Estimates, from a fitted model

Columns: ML-estimated formation enthalpy [eV/atom]; ML-estimated volume per atom [Å^3]
CdPdI6: -0.37, 37
Na3SnTa3Se10: -0.9, 25
CaGd2Se4: -2.1, 27
TiAl2O4F2: -3.5, 10.3
KH2ClO: -1.5, 16.4
GdDyO3: -3.8, 14.4
Cs3AlN2: -0.44, 27
Rb2WI6: -0.9, 40
ZnBi2Se4: -0.45, 27
Na2Ga: -0.06, 27
IrBe5: -0.42, 8.8
CuPb3 (I-42m): 0.06, 25
FeBi3F12: -2.4, 14.1
LiEu3Mg6H19: -0.43, 10.9
Na3Bi2Sb3: -0.28, 31
SmGaO3: -3.1, 11.3